Estimates, from a fitted model

Columns: ML-estimated volume per atom [Å³]; ML-estimated bulk modulus [gigapascals]
trigonal BaGeTeO6 (P312), 14.5 100
ScGe2Rh, 16.6 130
MnHf2S2N2, 16.3 130
Ge2Si2Dy, 19.4 80
YMn4Cu2.55Ba0.45O12, 10.0 200
YC4N5, 14.2 61
Mg2PdC2Cl0.05Br1.95O4, 18.0 30
monoclinic GdH5C5NCl3 (P21/c), 14.3 19
MgPH4ClS3, 17.5 14
Sr2Te2Pb2Cl2O13, 15.9 61
GdP2Yb2, 25 66
LiSbSeCl2, 24 26
K2Si2Se5, 29 16
Ti2AlMoO9, 13.0 110
AgZr5Sb3, 21 110
TiCaTeO6, 12.7 100